These calculated values have been blurred a little, so none is exact

According to approximate hybrid DFT (HSE06), N on O's site next to N on O's site in HfO2 (Pca21) has a (+1/−2) charge transition level above the VBM of 2.89 eV.